## Sr6YbNpAg2O7 in C2
ML-DFT-r2SCAN results
visible transmittance T_vis at a film thickness of 10 nm: 79.4 %

## MnAsSe in Pmn2₁, no. 31
ML-DFT-r2SCAN results
visible transmittance T_vis at a film thickness of 10 nm: 32.4 %

## BaSrRhO₃ in C2/m, no. 12
ML-DFT-r2SCAN results
visible transmittance T_vis at a film thickness of 10 nm: 76.1 %

## CeMn₂ in R-3m, no. 166
ML-DFT-r2SCAN results
visible transmittance T_vis at a film thickness of 10 nm: 19.6 %

## AlZn₄Ag₅Au₂ in P3m1, no. 156
ML-DFT-r2SCAN results
visible transmittance T_vis at a film thickness of 10 nm: 27.2 %

## Ti₄WNi₃ in I4/mmm, no. 139
ML-DFT-r2SCAN results
visible transmittance T_vis at a film thickness of 10 nm: 19.5 %

## HfNbPdPtS₄ in P-3m1, no. 164
ML-DFT-r2SCAN results
visible transmittance T_vis at a film thickness of 10 nm: 37.4 %

## Sr₂MgAu₃Ga₄ in P-4m2, no. 115
ML-DFT-r2SCAN results
visible transmittance T_vis at a film thickness of 10 nm: 33.3 %